{"compound": "monolayer α-In2Se3 (octahedral In down) on Sb(01-12)", "method": "ML-r2SCAN+rVV10", "unrelaxed work of separation [J/m²]": 0.36}
{"compound": "1L molybdenum disulfide contacted by magnesium(10-10)", "method": "ML-r2SCAN+rVV10", "unrelaxed work of separation [J/m²]": 0.66}
{"compound": "monolayer InSe on Rh(111)", "method": "ML-r2SCAN+rVV10", "unrelaxed work of separation [J/m²]": 1.19}
{"compound": "1L tin monosulfide contacted by zirconium silicon telluride", "method": "ML-r2SCAN+rVV10", "unrelaxed work of separation [J/m²]": 0.33}
{"compound": "monolayer WSSe (S side down) on Mo(110)", "method": "ML-r2SCAN+rVV10", "unrelaxed work of separation [J/m²]": 1.61}
{"compound": "1L tin diselenide contacted by ruthenium(10-10)", "method": "ML-r2SCAN+rVV10", "unrelaxed work of separation [J/m²]": 6.08}
{"compound": "1L gallium(II) sulfide contacted by Ta2Se", "method": "ML-r2SCAN+rVV10", "unrelaxed work of separation [J/m²]": 0.28}
{"compound": "1L antimony telluride contacted by AuIn2(111)", "method": "ML-r2SCAN+rVV10", "unrelaxed work of separation [J/m²]": 0.51}
{"compound": "1L MoSi2N4 contacted by silver(100)", "method": "ML-r2SCAN+rVV10", "unrelaxed work of separation [J/m²]": 0.43}
{"compound": "1L hafnium diselenide contacted by platinum(100)", "method": "ML-r2SCAN+rVV10", "unrelaxed work of separation [J/m²]": 1.46}
{"compound": "1L gallium(II) sulfide contacted by tantalum diselenide", "method": "ML-r2SCAN+rVV10", "unrelaxed work of separation [J/m²]": 0.25}
{"compound": "1L indium monoselenide contacted by ruthenium(0001)", "method": "ML-r2SCAN+rVV10", "unrelaxed work of separation [J/m²]": 1.46}
{"compound": "1L tin monoxide contacted by niobium nitride (100)", "method": "ML-r2SCAN+rVV10", "unrelaxed work of separation [J/m²]": 1.16}
{"compound": "monolayer BiOCl on Pb(111)", "method": "ML-r2SCAN+rVV10", "unrelaxed work of separation [J/m²]": 0.29}
{"compound": "1L arsenene contacted by yttrium(0001)", "method": "ML-r2SCAN+rVV10", "unrelaxed work of separation [J/m²]": 4.03}
{"compound": "1L bismuth oxyiodide contacted by rhenium(10-10)", "method": "ML-r2SCAN+rVV10", "unrelaxed work of separation [J/m²]": 0.81}
{"compound": "1L tungsten diselenide contacted by ruthenium(10-11)", "method": "ML-r2SCAN+rVV10", "unrelaxed work of separation [J/m²]": 1.33}
{"compound": "1L zirconium diselenide contacted by vanadium diselenide", "method": "ML-r2SCAN+rVV10", "unrelaxed work of separation [J/m²]": 0.27}
{"compound": "monolayer BiOBr on Fe(110)", "method": "ML-r2SCAN+rVV10", "unrelaxed work of separation [J/m²]": 0.62}
{"compound": "monolayer MoS2 on Td-WTe2", "method": "ML-r2SCAN+rVV10", "unrelaxed work of separation [J/m²]": 0.27}
{"compound": "1L gallium selenide contacted by bismuth(01-12)", "method": "ML-r2SCAN+rVV10", "unrelaxed work of separation [J/m²]": 0.28}
{"compound": "1L titanium trisulfide contacted by gold(110)", "method": "ML-r2SCAN+rVV10", "unrelaxed work of separation [J/m²]": 0.79}
{"compound": "1L hafnium diselenide contacted by palladium(111)", "method": "ML-r2SCAN+rVV10", "unrelaxed work of separation [J/m²]": 1.23}
{"compound": "1L platinum disulfide contacted by tantalum(100)", "method": "ML-r2SCAN+rVV10", "unrelaxed work of separation [J/m²]": 6.50}
{"compound": "1L bismuth oxyiodide contacted by titanium(11-20)", "method": "ML-r2SCAN+rVV10", "unrelaxed work of separation [J/m²]": 1.50}
{"compound": "1L MoSSe (S side down) contacted by nickel(100)", "method": "ML-r2SCAN+rVV10", "unrelaxed work of separation [J/m²]": 1.79}
{"compound": "1L gallium(II) sulfide contacted by bismuth(0001)", "method": "ML-r2SCAN+rVV10", "unrelaxed work of separation [J/m²]": 0.21}
{"compound": "monolayer PbI2 on AuIn2(111)", "method": "ML-r2SCAN+rVV10", "unrelaxed work of separation [J/m²]": 0.25}
{"compound": "monolayer MoSSe (Se side down) on Ca2N", "method": "ML-r2SCAN+rVV10", "unrelaxed work of separation [J/m²]": 1.24}
{"compound": "1L tin disulfide contacted by rhodium(111)", "method": "ML-r2SCAN+rVV10", "unrelaxed work of separation [J/m²]": 3.16}
{"compound": "1L tin selenide contacted by cobalt disilicide (111)", "method": "ML-r2SCAN+rVV10", "unrelaxed work of separation [J/m²]": 0.94}
{"compound": "1L molybdenum disulfide contacted by tantalum disulfide", "method": "ML-r2SCAN+rVV10", "unrelaxed work of separation [J/m²]": 0.32}